Estimated by a model fitted to DFT

Q: What does estimated r²SCAN+rVV10 give for Ba₂BiSbO₆ (01-12) [R-3] with an Os (10-10) [P6₃/mmc] overlayer (remark: this method failed a lab check: work of separation)?
A: The work of separation W_sep is 1.3 J/m2.

Q: What does estimated r²SCAN+rVV10 give for ThTe (110) [Pm-3m] with a BaMoO₃ (100) [Pm-3m] overlayer?
A: The work of separation W_sep is 2.13 J/m2.

Task: estimate the estimated r²SCAN+rVV10 result for Nb₃B₄ (001) [Immm] with a V₃Sb (100) [Pm-3n] overlayer.
Answer: work of separation W_sep 4.33 J/m2

Q: What does estimated r²SCAN+rVV10 give for Pm-3m TiTc(100) on Pm-3m CsBr(100) (remark: this method failed a lab check: work of separation)?
A: The work of separation W_sep is 0.62 J/m2.

Q: What does estimated r²SCAN+rVV10 give for SrZrO₃ (101) [Pnma] with a Ru (10-10) [P6₃/mmc] overlayer (remark: this method failed a lab check: work of separation)?
A: The work of separation W_sep is 2.06 J/m2.

Task: estimate the estimated r²SCAN+rVV10 result for P63/mmc PtSb(10-10) on Fddd TiSi2(001).
Answer: work of separation W_sep 1.56 J/m2

Q: What does estimated r²SCAN+rVV10 give for MgAs₄ (100) [P4₁2₁2] with a BeTe (110) [F-43m] overlayer?
A: The work of separation W_sep is 0.58 J/m2.

Q: What does estimated r²SCAN+rVV10 give for SrF₂ (110) [Fm-3m] with a V₃Si (110) [Pm-3n] overlayer (remark: this method failed a lab check: work of separation)?
A: The work of separation W_sep is 1 J/m2.